Surrogate-model predictions

Q: What does ML-DFT-HSE06 give for Li on Al's site next to Ta on Al's site in alpha-Al2O3 in R-3c?
A: The pairing energy (positive = bound) for E$_{F}$ at the CBM is -1.23 eV.

Task: estimate the ML-predicted DFT-HSE06 result for the Hf–Fe complex (Hf$_\text{Ga}$–Fe$_\text{i}$) in GaN.
Answer: pairing energy (positive = bound) for E$_{F}$ at midgap -0.37 eV

Q: What does ML-estimated DFT-HSE06 give for the La–Na complex (La$_\text{Hf}$–Na$_\text{i}$) in HfSiO$_{4}$ in I4$_{1}$/amd?
A: The pairing energy (positive = bound) for La$_\text{Hf}$ (q = 0) + Na$_\text{i}$ (q = +1) ⇌ (La$_\text{Hf}$–Na$_\text{i}$) (q = +1) is 0.23 eV.

Q: What does ML-DFT-HSE06 give for S on O's site next to interstitial vanadium (V, which isn't a vacancy) in cubic Y2O3 in Ia-3?
A: The pairing energy (positive = bound) for S$_\text{O}$ (q = 0) + vanadium$_\text{i}$ (q = -1) ⇌ (S$_\text{O}$–vanadium$_\text{i}$) (q = -1) is 0.59 eV.

Q: What does ML-predicted DFT-HSE06 give for the vacancy–Na complex (Va$_\text{Zr}$–Na$_\text{i}$) in monoclinic ZrO$_{2}$?
A: The pairing energy (positive = bound) for Va$_\text{Zr}$ (q = -2) + Na$_\text{i}$ (q = +1) ⇌ (Va$_\text{Zr}$–Na$_\text{i}$) (q = -1) is 2.56 eV.

Q: What does ML-predicted DFT-HSE06 give for the Ag–Sn complex (Ag$_\text{In}$–Sn$_\text{In}$) in InP?
A: The pairing energy (positive = bound) for neutral pair from neutral constituents is 1.47 eV.

Task: estimate the surrogate DFT-HSE06 result for Cd on Hf's site next to La on Zr's site in HfZrO4 in Pc (an ordered alloy).
Answer: pairing energy (positive = bound) for neutral pair from neutral constituents 0.85 eV

Q: What does ML-estimated DFT-HSE06 give for the Nb–Zn complex (Nb$_\text{In}$–Zn$_\text{In}$) in bixbyite In$_{2}$O$_{3}$?
A: The pairing energy (positive = bound) for Nb$_\text{In}$ (q = +2) + Zn$_\text{In}$ (q = -1) ⇌ (Nb$_\text{In}$–Zn$_\text{In}$) (q = +1) is 1 eV.

Task: estimate the ML-DFT-HSE06 result for the Ni–Mn complex (Ni$_\text{Cd}$–Mn$_\text{i}$) in CdTe.
Answer: pairing energy (positive = bound) for neutral pair from neutral constituents 0.17 eV

Task: estimate the surrogate DFT-HSE06 result for the Ni–Ti complex (Ni$_\text{Ti}$–Ti$_\text{O}$) in tetragonal SrTiO$_{3}$ in I4/mcm.
Answer: pairing energy (positive = bound) for Ni$_\text{Ti}$ (q = -2) + Ti$_\text{O}$ (q = +1) ⇌ (Ni$_\text{Ti}$–Ti$_\text{O}$) (q = -1) 1.09 eV

Task: estimate the ML-DFT-HSE06 result for the As–F complex (As$_\text{O}$–F$_\text{i}$) in bromellite (BeO).
Answer: pairing energy (positive = bound) for As$_\text{O}$ (q = -1) + F$_\text{i}$ (q = -3) ⇌ (As$_\text{O}$–F$_\text{i}$) (q = -4) 0.07 eV

Q: What does estimated DFT-HSE06 give for a defect pair of a boron dopant on a copper site and potassium in an interstitial position in cuprite cuprous oxide?
A: The pairing energy (positive = bound) for B$_\text{Cu}$ (q = 0) + K$_\text{i}$ (q = +1) ⇌ (B$_\text{Cu}$–K$_\text{i}$) (q = +1) is 0.34 eV.

Task: estimate the ML-predicted DFT-HSE06 result for the Sn–Li complex (Sn$_\text{Ga}$–Li$_\text{i}$) in monoclinic Ga$_{2}$O$_{3}$.
Answer: pairing energy (positive = bound) for neutral pair from neutral constituents -0.27 eV

Task: estimate the ML-predicted DFT-HSE06 result for La on Ge's site next to Si on Ge's site in rutile GeO2 in P42/mnm.
Answer: pairing energy (positive = bound) for La$_\text{Ge}$ (q = +2) + Si$_\text{Ge}$ (q = 0) ⇌ (La$_\text{Ge}$–Si$_\text{Ge}$) (q = +2) 0.46 eV

Task: estimate the ML-estimated DFT-HSE06 result for the W–vacancy complex (W$_\text{Zn}$–Va$_\text{Zn}$) in ZnSe.
Answer: pairing energy (positive = bound) for W$_\text{Zn}$ (q = 0) + Va$_\text{Zn}$ (q = -2) ⇌ (W$_\text{Zn}$–Va$_\text{Zn}$) (q = -2) 0.19 eV

Q: What does estimated DFT-HSE06 give for the Ge–Nb complex (Ge$_\text{Mg}$–Nb$_\text{Mg}$) in MgO?
A: The pairing energy (positive = bound) for E$_{F}$ at midgap is -0.98 eV.

Task: estimate the surrogate DFT-HSE06 result for the Lu–Co complex (Lu$_\text{Sn}$–Co$_\text{i}$) in tetragonal SnO.
Answer: pairing energy (positive = bound) for Lu$_\text{Sn}$ (q = -1) + Co$_\text{i}$ (q = +2) ⇌ (Lu$_\text{Sn}$–Co$_\text{i}$) (q = +1) 0.74 eV

Q: What does ML-predicted DFT-HSE06 give for the Zn–C complex (Zn$_\text{Si}$–C$_\text{i}$) in 4H-SiC in P6$_{3}$mc?
A: The pairing energy (positive = bound) for Zn$_\text{Si}$ (q = -1) + C$_\text{i}$ (q = +2) ⇌ (Zn$_\text{Si}$–C$_\text{i}$) (q = +1) is 2.67 eV.

Task: estimate the estimated DFT-HSE06 result for the B–Si complex (B$_\text{Ti}$–Si$_\text{Ti}$) in anatase (TiO$_{2}$).
Answer: pairing energy (positive = bound) for neutral pair from neutral constituents 0.41 eV

Q: What does surrogate DFT-HSE06 give for the Sc–Sc complex (Sc$_\text{B}$–Sc$_\text{B}$) in h-BN in P6$_{3}$/mmc?
A: The pairing energy (positive = bound) for Sc$_\text{B}$ (q = -1) + Sc$_\text{B}$ (q = -1) ⇌ (Sc$_\text{B}$–Sc$_\text{B}$) (q = -2) is 0.48 eV.

Q: What does ML-predicted DFT-HSE06 give for Se on As's site next to Sn on Ga's site in CuAu-I ordered InGaAs2 in P-4m2 (an ordered alloy)?
A: The pairing energy (positive = bound) for Se$_\text{As}$ (q = +1) + Sn$_\text{Ga}$ (q = +1) + 2 e⁻ ⇌ (Se$_\text{As}$–Sn$_\text{Ga}$) (q = 0) is -0.18 eV.

Q: What does estimated DFT-HSE06 give for the Ga–Co complex (Ga$_\text{Mo}$–Co$_\text{i}$) in 2H-MoS$_{2}$ in P6$_{3}$/mmc?
A: The pairing energy (positive = bound) for Ga$_\text{Mo}$ (q = -2) + Co$_\text{i}$ (q = +1) ⇌ (Ga$_\text{Mo}$–Co$_\text{i}$) (q = -1) is 1.15 eV.

Task: estimate the surrogate DFT-HSE06 result for P on N's site next to Zn on Si's site in Si2N2O in Cmc21.
Answer: pairing energy (positive = bound) for P$_\text{N}$ (q = +1) + Zn$_\text{Si}$ (q = +1) ⇌ (P$_\text{N}$–Zn$_\text{Si}$) (q = +2) 4.11 eV

Q: What does ML-predicted DFT-HSE06 give for the Sb–H complex (Sb$_\text{Ca}$–H$_\text{i}$) in fluorite CaF$_{2}$?
A: The pairing energy (positive = bound) for neutral pair from neutral constituents is 2.97 eV.